# A fitted model's guesses for known or invented materials (not calculations)

## monolayer h-BN contacted by TiTe$_2$
ML-r2SCAN+rVV10 with HSE06 band edges results
remark: this method failed a lab check
electron barrier: 3.83 eV